monoclinic Na2ThSe3 (C2/m) by ML-DFT (r2SCAN) → maximum phonon gap 1 cm^-1
tetragonal Ba5Gd2O8 (I4/mmm) by ML-DFT (r2SCAN) → maximum phonon gap 12 cm^-1
monoclinic NiZn2F6 (P2_1/c) by ML-DFT (r2SCAN) → maximum phonon gap 2 cm^-1
triclinic Zn3GeOF8 (P-1) by ML-DFT (r2SCAN) → maximum phonon gap 47 cm^-1
Cu2HgSnSe2S2 (C2) by ML-r2SCAN+rVV10 → maximum phonon gap 43 cm^-1
trigonal SrAlGeH (P3m1) by ML-DFT (r2SCAN) → maximum phonon gap 510 cm^-1
CdZnSiTe4 (I-4) by ML-DFT (r2SCAN) → maximum phonon gap 141 cm^-1
tetragonal CoNi7Sn3Ge8Pb3 (P4mm) by ML-DFT (r2SCAN) → maximum phonon gap 5 cm^-1